Read every value below as a machine-learned estimate of what the stated method would give, not as a calculation or measurement. Some random noise has been added.

According to estimated HSE06, the binding energy (positive if they attract) (between neutral defects) for Be on Si's site next to interstitial Nb in diamond cubic Si (Fd-3m) equals about 2.3 eV.
Applied to a monovacancy with one Be and one Se substituted in its first shell in diamond-cubic Ge (Fd-3m), estimated HSE06 gives the total binding energy (energy released on assembling the neutral cluster from isolated neutral defects) as 3.7 eV.
Applied to a defect pair of Mn at the Si position and W at the Si position in zinc-blende Si0.5Ge0.5 (ordered mixed crystal), estimated HSE06 gives the complex binding energy (positive means attraction) for neutral defects as about 0.6 eV.
Note that the estimated HSE06 binding energy (positive if they attract) (between neutral defects) for the arsenic-oxygen pair (As_Si–O_Si) in zinc-blende Si0.5Ge0.5 (an ordered alloy) is about 0.63 eV.
Question: For an extra vanadium atom between lattice sites bound to a vacancy with two Al on neighbouring lattice sites in silicon, what is the attachment energy (one extra neutral interstitial joining a neutral cluster, positive if bound) in estimated HSE06? Answer: 2.28 eV.
Density functional theory with estimated HSE06 puts the complex binding energy for neutral defects (isolated defects minus complex) for the Au_{Si}-Hf_{Ge} associate in zinc blende Si0.5Ge0.5 (atomically ordered alloy) at 1.0 eV.
At the estimated HSE06 level, the capture energy (drop in energy on adding one neutral interstitial to the neutral cluster) for Mo at an interstitial site added to a monovacancy with three As substituted in its first shell in diamond cubic Si (Fd-3m) is 1.88 eV.
For the C_{Si}–Sc_{Si} complex in zinc blende SiGe (F-43m, cubic, alloy with ordered site occupancy), estimated HSE06 gives the binding energy (positive if they attract) (between neutral defects) as 0.22 eV.
Result for an interstitial Cr atom attached to a vacancy decorated with two P on adjacent substitutional sites in diamond-cubic Ge, estimated HSE06 level, capture energy (drop in energy on adding one neutral interstitial to the neutral cluster): 3.73 eV.
Entry for the defect in diamond cubic Si made by adding Na at an interstitial site to a vacancy with two B on neighbouring lattice sites: estimated HSE06 trap binding energy (last interstitial only, all species neutral, positive if trapped) = 3.27 eV.
Question: For the Li–Sn complex (Li_Si–Sn_Si) in Si-I, what is the binding energy of the complex for neutral pair from neutral constituents (positive = bound) in estimated HSE06? Answer: 1.2 eV.
Within the estimated HSE06 approximation, the binding energy (positive if they attract) (between neutral defects) for a complex of Be at the Ge position and vanadium at the Ge position in zinc-blende Si0.5Ge0.5 (ordered alloy) takes the value 0.9 eV.
In the case of Re on Si's site next to interstitial Ta in diamond cubic Si (Fd-3m), the E_bind for neutral pair from neutral constituents (isolated defects minus complex) from estimated HSE06 is 2.2 eV.
For the total neutral-cluster binding energy of the vacancy-dopant cluster InB2V in diamond cubic Si (Fd-3m), estimated HSE06 yields about 3.3 eV.
For a pair made of a Na dopant on a Ge site and a Sn dopant on a Si site in zincblende Si0.5Ge0.5 (modeled as an ordered alloy), we find the estimated HSE06 binding energy (> 0 is attractive) for neutral defects to be 1.79 eV.
At the estimated HSE06 level, the incremental binding energy (separate cluster and interstitial minus the combined complex, all neutral) for a vacant site bordered by two S in substitutional positions in diamond-cubic Ge (Fd-3m) with Co at an interstitial site attached is 2.93 eV.
